# Estimates from a network trained on simulations for possibly hypothetical materials (not simulated directly)

Crystal  Space group  Case  Method  Result
WSeS  P-3m1  temperature: 300  ML-r²SCAN+D4  isotope-pure κ_ph at T = 300 K, averaged over directions (BTE, r2SCAN) 78 W/mK
orthorhombic AgBaScTe3  Cmcm, no. 63  -  ML-r²SCAN+rVV10  isotope-pure κ_ph at T = 300 K, averaged over directions (BTE, r2SCAN) 1.34 W/mK
orthorhombic zinc silicon arsenide  C222, no. 21  T/K = 300  ML-r2SCAN  κ_lat without phonon-isotope scattering 20.6 W/mK
monoclinic ordered ZnSiAs1.5P0.5  C2, no. 5  T/K = 300  ML-r2SCAN  κ_lat without phonon-isotope scattering 21.6 W/mK
hexagonal Mg3O3S4V2  P63, no. 173  T/K = 300  ML-r2SCAN  κ_lat without phonon-isotope scattering 3.9 W/mK
hexagonal ReS8Se6TlW4  P-62m, no. 189  temperature: 300  ML-r²SCAN+rVV10  isotope-pure κ_ph at T = 300 K, averaged over directions (BTE, r2SCAN) 10.4 W/mK
Mg2(BiO3)F  Pnma  at 300 K  ML-r2SCAN  κ_lat without phonon-isotope scattering 5.4 W/mK
orthorhombic Li9O4S2Se2Ta3Te4  Imm2, no. 44  T/K = 300  ML-r²SCAN+rVV10  κ_lat without phonon-isotope scattering 4.8 W/mK
orthorhombic AcFO  Pnma, no. 62  -  ML-r2SCAN  isotope-pure κ_ph at T = 300 K, averaged over directions (BTE, r2SCAN) 4.1 W/mK
monoclinic ordered Si0.875Sn0.125Te1.75S0.25  C2/c, no. 15  -  ML-r²SCAN+rVV10  isotope-pure κ_ph at T = 300 K, averaged over directions (BTE, r2SCAN) 0.54 W/mK
tetragonal ordered MgSe0.5Te0.5  P-4m2, no. 115  T/K = 300  ML-r2SCAN  κ_lat without phonon-isotope scattering 14.2 W/mK
tetragonal AsBrCa2  I-42d, no. 122  -  ML-r2SCAN  isotope-pure κ_ph at T = 300 K, averaged over directions (BTE, r2SCAN) 1.03 W/mK
monoclinic Na2SbTe4Y  P2/m, no. 10  T/K = 300  ML-r²SCAN+rVV10  κ_lat without phonon-isotope scattering 1.39 W/mK
monoclinic InO6RuSrZn  Pc, no. 7  T/K = 300  ML-r2SCAN  κ_lat without phonon-isotope scattering 2.83 W/mK
hexagonal ReS3Se3VW  P63, no. 173  T/K = 300  ML-r²SCAN+rVV10  κ_lat without phonon-isotope scattering 40 W/mK
AuSiP  R3m  temperature: 300  ML-r2SCAN  isotope-pure κ_ph at T = 300 K, averaged over directions (BTE, r2SCAN) 25.5 W/mK
orthorhombic Bi4Ca4O32Sc6W3  Ima2, no. 46  T/K = 300  ML-r2SCAN  κ_lat without phonon-isotope scattering 1.59 W/mK
rhombohedral In5S21Sc9  R3, no. 146  -  ML-r2SCAN  isotope-pure κ_ph at T = 300 K, averaged over directions (BTE, r2SCAN) 2.01 W/mK
Ag2O  Pn-3m  -  ML-r²SCAN+rVV10  isotope-pure κ_ph at T = 300 K, averaged over directions (BTE, r2SCAN) 1.99 W/mK
monoclinic Ga2O6SY  C2/c, no. 15  T/K = 300  ML-r²SCAN+U  κ_lat without phonon-isotope scattering 5.3 W/mK
monoclinic Cl4NaYb  C2/c, no. 15  T/K = 300  ML-r²SCAN+rVV10  κ_lat without phonon-isotope scattering 1.06 W/mK
orthorhombic BCaGaO4  Pnma, no. 62  T/K = 300  ML-r2SCAN  κ_lat without phonon-isotope scattering 4.5 W/mK
tetragonal AgBe2InS2Se2  I-42m, no. 121  -  ML-r²SCAN+rVV10  isotope-pure κ_ph at T = 300 K, averaged over directions (BTE, r2SCAN) 3.6 W/mK
trigonal Ge5Mg3O14Zn  P321, no. 150  T/K = 300  ML-r2SCAN  κ_lat without phonon-isotope scattering 6.4 W/mK
monoclinic Ca5Co2N6  C2/c, no. 15  temperature: 300  ML-r²SCAN+rVV10  isotope-pure κ_ph at T = 300 K, averaged over directions (BTE, r2SCAN) 3.3 W/mK
monoclinic CsRbSnZn  P21/m, no. 11  temperature: 300  ML-r2SCAN  isotope-pure κ_ph at T = 300 K, averaged over directions (BTE, r2SCAN) 0.48 W/mK
rhombohedral As2BCs2Na  R-3m, no. 166  T/K = 300  ML-r²SCAN+rVV10  κ_lat without phonon-isotope scattering 0.71 W/mK
trigonal Rb8SSb2  P-3m1, no. 164  T/K = 300  ML-r²SCAN+rVV10  κ_lat without phonon-isotope scattering 0.42 W/mK
CdGa2GeN4  I-42m  temperature: 300  ML-r2SCAN  isotope-pure κ_ph at T = 300 K, averaged over directions (BTE, r2SCAN) 53 W/mK
orthorhombic Al3Ge3P11Zn4  Pmn21, no. 31  temperature: 300  ML-r2SCAN  isotope-pure κ_ph at T = 300 K, averaged over directions (BTE, r2SCAN) 21.1 W/mK
rhombohedral BeNiO2  R-3m, no. 166  -  ML-r2SCAN  isotope-pure κ_ph at T = 300 K, averaged over directions (BTE, r2SCAN) 36 W/mK
monoclinic potassium sulfide  C2, no. 5  T/K = 300  ML-r²SCAN+rVV10  κ_lat without phonon-isotope scattering 1.74 W/mK